Machine-learning estimates, not calculations

ML-predicted r2SCAN+rVV10 predicts that ThNiSn(110) (F-43m)/MgCl2(0001) (P-3m1) has a W_sep of 0.34 J/m2.
ML-predicted r2SCAN+rVV10 gives R-3m PtCoO2(01-12) on Cmcm LaRh(111) a W_sep of 2.65 J/m2.
ML-predicted r2SCAN+rVV10 predicts that VB(010) (Cmcm)/CuAl(001) (C2/m) has a W_sep of 4.15 J/m2.
ML-predicted r2SCAN+rVV10 gives TiC(100) (Fm-3m)/Cu2O(110) (Pn-3m) (remark: this method failed a lab check: work of separation) a W_sep of 1.83 J/m2.
ML-predicted r2SCAN+rVV10 gives AlInN2(010) (Pmc2_1) [wurtzite (10-10)]/NiSi3P4(100) (I-42m) a W_sep of 1.38 J/m2.
ML-predicted r2SCAN+rVV10 predicts that Si(110) (Fd-3m)/K2Se3(100) (Cmc2_1) has a W_sep of 1.11 J/m2.
ML-predicted r2SCAN+rVV10 gives Ru5Si3(010) (Pbam)/BiGaO3(001) (Pcca) (remark: this method failed a lab check: work of separation) a W_sep of 1.72 J/m2.
ML-predicted r2SCAN+rVV10 gives PdCoO2(0001) (R-3m)/YAg(110) (Pm-3m) a W_sep of 5.1 J/m2.